Estimated by a model fitted to DFT

With surrogate r2SCAN+rVV10, we obtain for the cubic ThSe (100)/cubic HfIr3 (100) interface an ideal work of separation (W_sep) of 3.7 J m⁻².

With surrogate r2SCAN+rVV10, we obtain for C2/m Nb2Se(001) on Fm-3m Pt(111) an ideal work of separation (W_sep) of 2.43 J m⁻².

With surrogate r2SCAN+rVV10, we obtain for the cubic LuPd (100)/orthorhombic Mg2PN3 (100) interface (remark: this method failed a lab check: work of separation) an ideal work of separation (W_sep) of 1.82 J m⁻².

With surrogate r2SCAN+rVV10, we obtain for the cubic TaC (100)/rhombohedral In6WO12 (12-3-1) interface (remark: this method failed a lab check: work of separation) an ideal work of separation (W_sep) of 1.84 J m⁻².

With surrogate r2SCAN+rVV10, we obtain for the cubic Pd (111)/tetragonal TiGa3 (001) interface an ideal work of separation (W_sep) of 4.23 J m⁻².

With surrogate r2SCAN+rVV10, we obtain for the cubic Nb (111)/cubic AlAs (100) interface (remark: this method failed a lab check: work of separation) an ideal work of separation (W_sep) of 3.33 J m⁻².

Calculations on the cubic Ir3Ge7 (100)/orthorhombic TiB (210) interface with surrogate r2SCAN+rVV10 yield an ideal work of separation (W_sep) of 3.16 J m⁻².

With surrogate r2SCAN+rVV10, we obtain for the tetragonal TiGa3 (101)/tetragonal W5Si3 (101) interface an ideal work of separation (W_sep) of 4.16 J m⁻².

With surrogate r2SCAN+rVV10, we obtain for the orthorhombic Sr2Si (010)/trigonal ZrS2 (0001) interface an ideal work of separation (W_sep) of 1.23 J m⁻².

Calculations on the cubic BeTe (111)B/cubic CaF2 (111) interface with surrogate r2SCAN+rVV10 yield an ideal work of separation (W_sep) of 0.61 J m⁻².

Calculations on the hexagonal CoSn (10-10)/cubic ScPt (110) interface with surrogate r2SCAN+rVV10 yield an ideal work of separation (W_sep) of 2.58 J m⁻².

With surrogate r2SCAN+rVV10, we obtain for Ccce AuSn4(010) on Pnma SrNbO3(010) an ideal work of separation (W_sep) of 1.17 J m⁻².

Calculations on the tetragonal TiAl (110)/trigonal Ta2C (0001) interface with surrogate r2SCAN+rVV10 yield an ideal work of separation (W_sep) of 4.36 J m⁻².

With surrogate r2SCAN+rVV10, we obtain for the hexagonal MoC (11-20)/cubic Li (100) interface an ideal work of separation (W_sep) of 2.48 J m⁻².

Calculations on the orthorhombic TiSi (110)/cubic PdCu3 (100) interface with surrogate r2SCAN+rVV10 yield an ideal work of separation (W_sep) of 3.1 J m⁻².

Calculations on Co (0001)/Ni2B (101) with surrogate r2SCAN+rVV10 (remark: this method has passed no lab check, and failed one on pairs that react) yield a separation work of 4.15 J m⁻².

Calculations on the cubic RuAl (100)/tetragonal TbPO4 (110) interface with surrogate r2SCAN+rVV10 (remark: this method failed a lab check: work of separation) yield an ideal work of separation (W_sep) of 1.39 J m⁻².

With surrogate r2SCAN+rVV10, we obtain for the hexagonal Nd (0001)/tetragonal MoSi2 (001) interface an ideal work of separation (W_sep) of 3.41 J m⁻².

With surrogate r2SCAN+rVV10, we obtain for P-6m2 NbN(10-10) on Pm-3m NiAl(110) an ideal work of separation (W_sep) of 2.31 J m⁻².

Calculations on the hexagonal GaS (0001)/hexagonal BeO (0001)A interface with surrogate r2SCAN+rVV10 yield an ideal work of separation (W_sep) of 0.3 J m⁻².

Calculations on the hexagonal WN (0001)/monoclinic NbTe2 (20-1) interface with surrogate r2SCAN+rVV10 yield an ideal work of separation (W_sep) of 1.89 J m⁻².

With surrogate r2SCAN+rVV10, we obtain for the cubic YP (100)/cubic LaPb3 (100) interface an ideal work of separation (W_sep) of 1.01 J m⁻².

Calculations on I4/m Hf5Te4(100) on Pnma Cr3C2(001) with surrogate r2SCAN+rVV10 yield an ideal work of separation (W_sep) of 1.94 J m⁻².

With surrogate r2SCAN+rVV10, we obtain for the trigonal Ti2O (01-11)/cubic Li (110) interface an ideal work of separation (W_sep) of 1.52 J m⁻².